Rough figures, taken from calculations and perturbed at random

formula & case & functional & energy lowering upon pairing, Ti_Hf(-1) + Zr_Hf(0) → Ti_Hf–Zr_Hf(-1) [eV] \\
\hline
monoclinic HfO2 & complex of a single Ti atom replacing Hf and Zr substituting for Hf at nearest-neighbour separation & approximate HSE06 & -0.25 \\